Rough figures, taken from calculations and perturbed at random

Q: What does approximate HSE06 give for O incorporated on the C sublattice complexed with Mg incorporated on the Si sublattice (O_C–Mg_Si) in 4H-silicon carbide (space group P6₃mc)?
A: The E_CBM - E(−1/0) is 0.16 eV.